Output of a DFT surrogate for known or invented materials (not calculations).

ML-r2SCAN+rVV10 run on Ge-Si glass (13 at.% Si, balance Ge) (remark: a learned potential made the glass) finished: mean coordination = 4.5